Estimated by a model fitted to DFT

polar orthorhombic HfO2, nearest-neighbor pair of W substituting for Hf and a La_Hf substitution by ML-estimated HSE06 -> binding energy in the neutral charge state 3.08 eV